{"formula": "BaCaSnAs2", "sg": "R-3m", "xc": "ML-DFT-r2SCAN", "ΔHf [eV/atom]": -1.04}
{"formula": "LaMn2AlCo5Ge3", "sg": "R-3m, no. 166", "xc": "ML-DFT-r2SCAN", "ΔHf [eV/atom]": -0.32}
{"formula": "Pr23Ir7Tl4", "sg": "P63mc, no. 186", "xc": "ML-DFT-r2SCAN", "ΔHf [eV/atom]": -0.55}
{"formula": "ScHf4Ir3Ba2Sn2Sb2Te", "sg": "Cm, no. 8", "xc": "ML-DFT-r2SCAN", "ΔHf [eV/atom]": -0.98}
{"formula": "Hf6VTe", "sg": "Pm-3", "xc": "ML-DFT-r2SCAN", "ΔHf [eV/atom]": -0.09}
{"formula": "C16H36I8N4O4Pb3", "sg": "P-1, no. 2", "xc": "ML-r2SCAN+rVV10", "ΔHf [eV/atom]": -0.36}
{"formula": "Cs2Li3La2Bi3O10", "sg": "P4/nmm, no. 129", "xc": "ML-r2SCAN+rVV10", "ΔHf [eV/atom]": -2.18}
{"formula": "BaBiCrO4", "sg": "P212121, no. 19", "xc": "ML-r2SCAN+U", "ΔHf [eV/atom]": -2.27}